ML estimates for possibly hypothetical materials:

We ran ML-r2SCAN meta-GGA on the (110) surface of Sr2In13IrC4 (Cm) and found that its surface energy σ is 0.57 J m⁻².

When a Pt₆CaKB₂(011̄2) slab (R3̄m) is calculated with ML-r²SCAN+rVV10, the surface energy σ is 1.39 J m⁻².

When a Sc₃Zr₃Hf₃Ge₅C₃(101) slab (I4/mmm) is calculated with ML-r2SCAN meta-GGA, the surface energy σ is 1.78 J m⁻².

We ran ML-r2SCAN meta-GGA on a Li₂P₇Se₁₂(100) slab (C2/m) and found that its surface energy σ is 0.10 J m⁻².

We ran ML-r²SCAN+rVV10 on a Sm₃SAs(111) slab (P4/mbm) and found that its surface energy σ is 1.12 J m⁻².

We ran ML-r2SCAN meta-GGA on the (011) surface of Y3PbN (Cmcm) and found that its surface energy σ is 1.09 J m⁻².

We ran ML-r²SCAN+D4 on the (110) surface of GaSeI (Pnnm) and found that its surface energy σ is 0.16 J m⁻².

We ran ML-r2SCAN meta-GGA on a Lu₂Tl₂O₇(111) slab (Fd3̄m) and found that its surface energy σ is 0.78 J m⁻².

We ran ML-r2SCAN meta-GGA on the (111) surface of MgSi5 (P4/nmm) and found that its surface energy σ is 0.96 J m⁻².

We ran ML-r2SCAN meta-GGA on the (001) surface of CaTa2O(P4O13)(P2O7) (C2/m) and found that its surface energy σ is 0.68 J m⁻².

We ran ML-r²SCAN+rVV10 on the (010) surface of hafnium digermanide (HfGe₂) (Cmcm) and found that its surface energy σ is 1.52 J m⁻².

When a Sr₃SbBO₃(101̄2) slab (P6₃/mmc) is calculated with ML-r2SCAN meta-GGA, the surface energy σ is 0.88 J m⁻².